Estimates, from a fitted model

Columns: ML-estimated band-gap energy [eV]; ML-estimated static dielectric constant; ML-estimated shear modulus [GPa]; ML-estimated characteristic Debye temperature [K]
Zn0.75Mn0.25Ga2Se4 2.4 10 24 250
CsV0.92Ba0.08N2 1.5 16 31 289
RbLaSnTe4 1.2 12 9 130
AuSe0.96Ni0.04 0.80 17 13 131
K2CdSiS4 3.5 8 13 235
Sr1.94Ca0.06Ta2O7 4.2 39 74 403
Cs2Ge3(AsS5)2 2.6 11 11 193
Cu0.635Ga0.6Sn0.0195Ge0.3705S2 2.3 10 30 321
Yb0.7Lu0.3VO4 3.7 12 56 420
HgAl1.6Ga0.4Se2O2 2.4 11 25 246
K3Ga2.8Al0.2Ge7Se20 2.3 10 13 192
NaZn2GaSe4 2.7 9 17 226
Ca3KH6IN2 3.7 8 19 315
Mg0.2C0.8BrN 5.6 4.2 6.1 165
HgKTbTe3 1.6 15 13 140
YbNd3S6 1.9 20 36 284
Ca1.8Sr0.2CuO2Cl2 2.0 9 34 345
KGa0.65In0.35Te2 1.6 11 12 158
Sr3Bi0.954B0.106N0.97O0.05 0.9 26 37 261
Sn0.9824S0.7Te0.3 0.8 46 18 201
LuY3S6 2.4 15 33 297
Tl0.752In1.128Sb0.112S3 2.1 25 15 191
Rh0.8Ir0.2I3 1.1 7.2 11 132
Sr4Al6Se13 3.7 9 20 242